Estimates, from a fitted model

# ML-estimated polycrystalline bulk modulus [GPa]; ML-estimated Debye temperature θ_D [kelvin]
PIrRu = 258 310
NbC0.3Co0.7 = 246 410
Rb2CaO2 = 41.5 260
Fe2Al4O9 = 206 770
As4H4 = 11.7 200
Ca3In4Te6S3 = 31.3 190
Zr2CoIr5Se2 = 198 240
Si2NiO5 = 128 670